Predictions of a model fitted to DFT for possibly hypothetical materials (not simulated directly):

Calculations on La on Ba's site in Ba2BiInS5 in Cmc21 with ML-r2SCAN+rVV10 with HSE06 band edges (remark: further charges may be stable) yield a (1+/0) donor level above the valence band of 2.25 eV.
Calculations on Cu₃Hf₄NbO₁₂ in Cm with ML-HSE yield an estimated VBM–CBM gap of 3.13 eV.
With ML-r2SCAN+rVV10, we obtain for TlNdCdSe₃ in Cmcm an effective mass of holes of 0.75 mₑ.
With ML-r²SCAN, we obtain for Zn₂SnGeP₄ in I-4 (at 300 K) a lattice thermal conductivity without isotope scattering of 38 W m⁻¹ K⁻¹.
With ML-r²SCAN, we obtain for ordered WGe₀.₅Sn₁.₅ in P4mm an E_form of 0.25 eV/atom.
With ML-HSE, we obtain for Y₁₆MnGa₁₅O₄₈ in P-1 an estimated VBM–CBM gap of 3.25 eV.
With ML-r²SCAN, we obtain for Sr₅Pu₃O₁₂ in P-62m (remark: without LO-TO splitting) a top zone-centre optical mode of 614 1/cm.
With ML-r2SCAN+rVV10, quasi-harmonic to first order, we obtain for AgIn₃As₂Se₂ in P-4m2 a mean linear thermal expansion coefficient at 300 K from r2SCAN of 3.5 ×10⁻⁶ K⁻¹.